amorphous Te51B49 oxynitride with 38% N by ML-r2SCAN+rVV10 (remark: a learned potential made the glass) -> elastic modulus (E) 52.2 GPa
silicon germanium strontium oxide glass (Si0.66Ge0.17Sr0.17O1.83) by ML-r2SCAN+rVV10 (remark: a learned potential made the glass) -> elastic modulus (E) 61 GPa
Zr20.9Ta9Al6.1O45.5N18.6 glass by ML-r2SCAN+rVV10 (remark: a learned potential made the glass) -> elastic modulus (E) 145 GPa
Te-Si-As glass (33 at.% Si and 32 at.% As, balance Te) by ML-r2SCAN+rVV10 (remark: a learned potential made the glass) -> elastic modulus (E) 27.3 GPa
Se-As-Si glass (39 at.% As and 15 at.% Si, balance Se) by ML-r2SCAN+rVV10 (remark: a learned potential made the glass) -> elastic modulus (E) 15.6 GPa
lanthanum zirconium silicon oxide glass (La0.65Zr0.29Si0.06O1.675) by ML-r2SCAN+rVV10 (remark: a learned potential made the glass) -> elastic modulus (E) 91 GPa
IGTO glass (Sn:In:Ga = 55:27:18) by ML-r2SCAN+rVV10 (remark: a learned potential made the glass) -> elastic modulus (E) 123 GPa
amorphous Ta51Al27Zr22 oxide by ML-r2SCAN+rVV10 (remark: a learned potential made the glass) -> elastic modulus (E) 110 GPa
yttrium zirconium oxide glass (Y0.53Zr0.47O1.735) by ML-r2SCAN+rVV10 (remark: a learned potential made the glass) -> elastic modulus (E) 126 GPa
amorphous Ge49S28Te23 by ML-r2SCAN+rVV10 (remark: a learned potential made the glass) -> elastic modulus (E) 31.3 GPa
Se-Ge-Te-Sb glass (20 at.% Ge, 14 at.% Te and 8 at.% Sb, balance Se) by ML-r2SCAN+rVV10 (remark: a learned potential made the glass) -> elastic modulus (E) 15.8 GPa
Cu-Y-Si-Al glass (13 at.% Y, 13 at.% Si and 7 at.% Al, balance Cu) by ML-DFT-r2SCAN (remark: a learned potential made the glass; the modulus is about 15% above a fully relaxed glass's) -> elastic modulus (E) 90 GPa
Fe-Ni-B-Si glass (26 at.% Ni, 12 at.% B and 11 at.% Si, balance Fe) by ML-DFT-r2SCAN (remark: a learned potential made the glass; the modulus is about 15% above a fully relaxed glass's) -> elastic modulus (E) 152 GPa
S-Ge-Si glass (27 at.% Ge and 24 at.% Si, balance S) by ML-r2SCAN+rVV10 (remark: a learned potential made the glass) -> elastic modulus (E) 26.8 GPa
Se-Ge-Sb glass (30 at.% Ge and 6 at.% Sb, balance Se) by ML-r2SCAN+rVV10 (remark: a learned potential made the glass) -> elastic modulus (E) 17.0 GPa
tin tungsten gallium oxide glass (Sn0.57W0.23Ga0.2O2.13) by ML-r2SCAN+rVV10 (remark: a learned potential made the glass) -> elastic modulus (E) 98 GPa